Estimated by a model fitted to DFT

ML-predicted HSE06 predicts that the S_N-W_Ga pair in wurtzite GaN (remark: shallow levels aren't counted) has a position of the +1/0 level above the VBM of 3.12 eV.
surrogate HSE06 predicts that As on O's site next to interstitial H in β-Ga2O3 (remark: shallow levels aren't counted) has an energy of the +4/+2 transition above the valence band top of 1.35 eV.
ML-HSE06 gives the nearest-neighbour pair of Fe substituting for C and the O_C substitutional defect in C (Fd-3m) (remark: shallow levels aren't counted) a thermodynamic -1/-2 level above the valence band of 4.41 eV.
estimated HSE06 predicts that In at a W site paired with P on the Se site in 2H-WSe2 (remark: shallow levels aren't counted) has a 0/-1 level relative to the VBM of 0.36 eV.